Surrogate-model predictions

- wurtzite GaN, S_N-Ni_i pair: ML-HSE06 (remark: shallow levels aren't counted) (+3/+2) level measured from the valence band maximum 0.23 eV
- α-Al2O3, Ga-on-Al substitution directly beside one Sn atom in place of a host Al atom: ML-HSE06 complex binding energy for total charge -3 -0.22 eV
- monoclinic ZrO2, complex of substitutional potassium on the zirconium sublattice and lanthanum in place of one zirconium atom: surrogate HSE06 binding energy (positive if they attract) (between neutral defects) 0.96 eV
- fluorite CeO2, complex of zinc at a cerium site and a Co_i interstitial: ML-HSE06 binding energy of the pair in charge state +2 2.06 eV
- β-Si3N4, K_Si-V_Si pair: ML-HSE06 (remark: shallow levels aren't counted) transition level for -2/-3 relative to the VBM 2.6 eV
- wurtzite AlN (P63mc), one Li atom in place of a host Al atom immediately neighbouring an extra Cl atom between lattice sites: ML-estimated HSE06 (remark: shallow levels aren't counted) 0/-1 charge-state transition energy above the VBM 1.49 eV
- polar orthorhombic HfO2, mobile interstitial Mn, q = +1: ML-r2SCAN migration energy 2.35 eV
- zinc-blende GaAs (F-43m), complex of oxygen on the arsenic site and an oxygen atom at an interstitial site: surrogate HSE06 (remark: shallow levels aren't counted) energy of the +1/-1 transition above the valence band top 0.95 eV
- β-Ga2O3, B on Ga's site next to Mn on Ga's site: ML-HSE06 binding energy (positive if they attract) (B_Ga(0) + Mn_Ga(0) → B_Ga–Mn_Ga(0)) 0.17 eV
- zinc-blende GaP, F interstitial in the first coordination shell of As at a site normally held by Ga: ML-predicted HSE06 defect-pair binding energy for As_Ga(+1) + F_i(-1) → As_Ga–F_i(0) 0.62 eV
- rock-salt MgO, P(i)^+1: ML-estimated HSE06 migration barrier 1.4 eV
- rutile TiO2 (P42/mnm), nearest-neighbour configuration of Al on the Ti sublattice and Te occupying one O site: estimated HSE06 (remark: shallow levels aren't counted) ε(+6/+5) − E_V 0.26 eV
- h-BN (P63/mmc), O at a site normally held by N as a nearest neighbour of Sc occupying one B site: ML-predicted HSE06 binding energy (positive if they attract) (Fermi level at the conduction band's bottom) 2.98 eV
- silicon, Pd_Si substitution beside a Ga_Si substitution: surrogate HSE06 (remark: shallow levels aren't counted) E(0/-1) − E_VBM 0.78 eV
- 4H-SiC, interstitial Ni atom and C at an interstitial site on neighbouring sites: ML-predicted HSE06 (remark: shallow levels aren't counted) energy of the -1/-2 transition above the valence band top 2.72 eV
- HfSiO4 (I41/amd), migration of interstitial Ni, zircon-type, charge +1: estimated HSE06 migration energy 0.41 eV
- rhombohedral LaAlO3, complex of Ag at a La site and Ca on the Al site: ML-predicted HSE06 binding energy (positive if they attract) (Ag_La(0) + Ca_Al(-1) → Ag_La–Ca_Al(-1)) 1.04 eV
- BAs, diffusing Au interstitials carrying total charge -1, zinc-blende: ML-r2SCAN migration barrier 1.22 eV
- quartz-type GeO2, one S atom in place of a host O atom adjacent to the S-on-O substitution: estimated HSE06 defect-pair binding energy for S_O(0) + S_O(0) → S_O–S_O(0) 0.17 eV
- bixbyite In2O3, Zn_In-Cl_i complex: estimated HSE06 (remark: shallow levels aren't counted) +1/0 level, VBM-referenced 0.5 eV
- NiSi, vacancy-assisted Pd on Si sites (with V_Si), orthorhombic: ML-estimated r2SCAN hopping barrier for long-range diffusion 1.75 eV
- wurtzite ZnO, extra, interstitial Ni atom beside Li at a Zn site: ML-estimated HSE06 binding energy (positive if they attract) (Fermi level at the conduction band's bottom) 0.87 eV
- diamond, nearest-neighbor pair of O in place of one C atom and Bi on the C site: estimated HSE06 binding energy (positive if they attract) (Bi_C(-1) + O_C(0) → Bi_C–O_C(-1)) 5.47 eV
- HfZrO4 (Pc), Na_Hf-V_Zr pair, an ordered alloy: ML-estimated HSE06 (remark: shallow levels aren't counted) ε(-4/-5) above the valence band maximum 2.25 eV
- alpha-quartz SiO2 (P3221), Fe on Si's site next to interstitial O: surrogate HSE06 (remark: shallow levels aren't counted) ε(0/-1) above the valence band maximum 3.12 eV
- 2H-WS2, Ca on W's site next to interstitial N: ML-HSE06 charge-conserving binding energy for Ca_W(-1) + N_i(0) → Ca_W–N_i(-1) 1.59 eV
- zinc-blende CdTe, mobile interstitial Ta carrying total charge +1: estimated HSE06 migration energy 1.09 eV
- tetragonal SrTiO3, Se_O substitutional defect directly beside a single Cd atom replacing Sr: estimated HSE06 (remark: shallow levels aren't counted) thermodynamic +8/+6 level above the valence band 0.33 eV
- hexagonal La2O3, Ga on the O sublattice as a nearest neighbour of O at an interstitial site: estimated HSE06 binding energy evaluated at the conduction band's bottom -0.19 eV
- CaF2 (Fm-3m), W_Ca substitution paired with a Li_i interstitial: ML-predicted HSE06 (remark: shallow levels aren't counted) position of the 0/-1 level above the VBM 8.12 eV